All results below come from a machine-learned surrogate that estimates what the named method would give; none is a calculation or measurement. Some random noise has been added.

At the ML-estimated r2SCAN+rVV10 level, the impurity-modified work of separation for Sr(001) deposited over N at 1 monolayer coverage on Ti-ended Mn5Si3-type Ti5Si3(0001) (remark: this method has passed no lab check, and failed one on pairs that react) is 1.6 J/m².
Property: work of adhesion (energy per area to part the interface into relaxed surfaces, leaving the impurity where the energy is lower); system: the Ir(111)-on-baddeleyite-type ZrO2(111) interface carrying 9.1 O atoms per square nanometre (remark: not checked against measurements); ML-estimated r2SCAN value: 0.22 J/m2.
Checked the ML-estimated r2SCAN+rVV10 interfacial work of separation for Cu(111) on Nb-ended aluminium diboride-type NbB2(0001) with an amount of H equivalent to 2/3 ML trapped beneath the film (remark: this method has passed no lab check, and failed one on pairs that react) and got about 2.5 J/m².
The ML-estimated r2SCAN result for the relaxed separation work (lower of the values for leaving the impurity on the film or on the substrate) of Pt(111) bonded to CeO2(111) (fluorite structure) with 1.3e15 atoms/cm² of P in between (remark: not checked against measurements) is 0.72 J/m².
[ML-estimated r2SCAN+rVV10] The work of separation after relaxation for Rh(111) on Ta-ended TaN(0001) (tungsten carbide structure) with B at a coverage of 2/3 ML between them (remark: this method has passed no lab check, and failed one on pairs that react) is 5.9 J/m2.
ML-estimated r2SCAN puts the relaxed separation work (lower of the values for leaving the impurity on the film or on the substrate) for a layer of Sb(0001) on a substrate of Sr-ended cubic perovskite-type SrMoO3(001) with 9.6e14 atoms/cm² of Mn sandwiched between them (remark: not checked against measurements) at 0.5 J/m².
For reference, the ML-estimated r2SCAN relaxed work of separation (cost per unit area of detaching the film, with the impurity on the more favourable face) for ZrO2(111) (baddeleyite structure) coated with Cr(110), with N at 2.0 atoms per nm² at the boundary (remark: not checked against measurements) is 1.44 J/m².
The ML-estimated r2SCAN result for the work of separation after relaxation of Ag(111)/SiO2(101) (α-cristobalite structure) with 1/2 ML of H between film and substrate (remark: not checked against measurements) is 0.0 J/m².
For Al(001) on MgB2(10-11) (aluminium diboride structure) with 13.3 atoms/nm² of Cl trapped beneath the film (remark: not checked against measurements), the interfacial work of separation (both surfaces relaxed, impurity retained by the one that binds it more strongly) at the ML-estimated r2SCAN level of theory is 2.18 J/m2.
The relaxed film-substrate work of separation obtained with ML-estimated r2SCAN+rVV10 for molybdite-type MoO3(100) covered first with S at a dose of 1.0e15 cm^-2 and then with Cu(111) (remark: this method failed a lab check: a work of adhesion's change between two substrates) is about 0.5 J/m2.
Here the relaxed separation energy per unit area for a layer of Ir(111) on a substrate of rutile-type RuO2(101) with 4.1e14 H atoms per square centimetre sandwiched between them (remark: this method has passed no lab check, and failed one on pairs that react) is given by ML-estimated r2SCAN+rVV10 as about 2.0 J/m².
Evaluating the relaxed work of separation for the Au(001)/rhenium diboride-type ReB2(10-10) junction incorporating C at a coverage of 0.38 ML (remark: this method has passed no lab check, and failed one on pairs that react) with ML-estimated r2SCAN+rVV10 gives about 2.7 J/m2.
The relaxed work of separation (cost per unit area of detaching the film, with the impurity on the more favourable face) that ML-estimated r2SCAN+rVV10 assigns to the In(101)/Mo-ended Mo2B(001) (CuAl2 structure) stack with S at a coverage of 0.60 ML between the layers (remark: this method has passed no lab check, and failed one on pairs that react) is 1.06 J/m2.
The ML-estimated r2SCAN number for the relaxed interfacial work of separation of Rh(111) bonded to TiO2(110) (rutile structure) with S at an areal density of 7.8 nm^-2 in between (remark: not checked against measurements) is about 0.0 J/m².
ML-estimated r2SCAN+rVV10 relaxed separation work for Nb2O5(111) (B-type pentoxide structure) covered first with 4.0e14 atoms/cm² of O and then with Os(0001) (remark: this method failed a lab check: a work of adhesion's change between two substrates): 1.5 J/m2.
